All results below come from a machine-learned surrogate that estimates what the named method would give; none is a calculation or measurement. Some random noise has been added.

System: substitutional Ge at the buried interface of Ga-covered Si(111) (remark: an idealized interface); functional: estimated r2SCAN; segregation energy (final minus initial energy as the dopant leaves the semiconductor interior for the best interface site): about 0.05 eV.
What does estimated r2SCAN give for the interface segregation energy of the In (body-centred tetragonal)/Si(111) interface with interstitial B (remark: an idealized interface)? -1.73 eV.
Estimated interface segregation energy (referenced to the dopant inside the semiconductor, negative if the best interface site attracts it) for substitutional In at the plane of contact between Hf (hcp) and SiGe(001) (remark: an idealized interface) (estimated r2SCAN): -0.92 eV.
Checked the estimated r2SCAN segregation energy (energy change on moving the dopant from inside the semiconductor to its most stable interface site) for one Bi atom in place of a host Si atom at the interface between Gd5Si3 and Si(111) (remark: an idealized interface) and got about -2.0 eV.
The segregation energy obtained with estimated r2SCAN for the Mg-on-Si substitution at the junction of Ir2Si and SiGe(001) (remark: an idealized interface) is -2.52 eV.
For the best-site segregation energy for Hf at an interstitial site at an interface site in the amorphous HfTiO4/Si(001) stack (remark: an idealized interface; a learned potential made the glass), the estimated r2SCAN value is about -2.9 eV.
What does estimated r2SCAN give for the interfacial segregation energy of an interstitial Mo atom at the Lu3Si5 (AlB2 type with ordered vacancies)/Ge(110) interface (remark: an idealized interface)? -2.59 eV.
Modelling interstitial Ru located at the Si(111)/La boundary (remark: an idealized interface) with estimated r2SCAN, one finds that the bulk-to-interface transfer energy (dopant energy at the best interface site minus that in the semiconductor) is -2.0 eV.
For the Ag interstitial at the junction of ZrSi2 (C49) and Ge(001) (remark: an idealized interface), the segregation energy (energy change on moving the dopant from inside the semiconductor to its most stable interface site) at the estimated r2SCAN level of theory is -1.9 eV.
The interfacial segregation energy obtained with estimated r2SCAN for substitutional As at the interface between CaAl2 and Si(111) (remark: an idealized interface) is -0.9 eV.
For Sb at a site normally held by Si sitting between the NbAu2 film and the Si(111) surface (remark: an idealized interface), the dopant segregation energy at the estimated r2SCAN level of theory is -0.7 eV.
As for one N atom in place of a host Si atom at the plane of contact between amorphous Y2O3 and Si(001) (remark: an idealized interface; a learned potential made the glass), the segregation energy (final minus initial energy as the dopant leaves the semiconductor interior for the best interface site) with estimated r2SCAN comes out at -1.7 eV.
The short answer is that the estimated r2SCAN segregation energy (energy change on moving the dopant from inside the semiconductor to its most stable interface site) for the Rh2Si/SiGe(001) heterointerface hosting B at an interstitial site (remark: an idealized interface) is about -3.6 eV.
